Rough figures, taken from calculations and perturbed at random.

Our approximate r2SCAN+rVV10 with HSE06 band edges estimate of the conduction band offset ΔE_c (positive if lower in Mo0.75W0.25Se2) for a vertical PtSSe/Mo0.75W0.25Se2 heterostructure of monolayers is about -0.1 eV.
We consider Sc incorporated on the Hf sublattice neighboring Mg incorporated on the Hf sublattice (ScHf–MgHf) in HfZrO4 (HZO) (Pc, No. 7, chemically ordered alloy) (remark: the host may rearrange around Mg_Hf–Sc_Hf(0); the host may rearrange around Mg_Hf(0)), for which the approximate hybrid DFT (HSE06) E_b for neutral pair from neutral constituents (energy released on pairing) is 1.41 eV.
We consider the Tl (0001)/GaS monolayer contact, for which the approximate r2SCAN+rVV10 energy per unit area to separate the interface into unrelaxed slabs is 0.2 J/m².
In this work, the site energy when replacing aluminum in the second atomic layer of In0.5Al0.5As, with the main interface site taken as zero for Zn substituting for Al or In at the In0.5Al0.5As/InP(001) interface (areal density 1.43 × 10¹⁴ cm⁻²) at the approximate hybrid DFT (HSE06) level is about 0.02 eV.
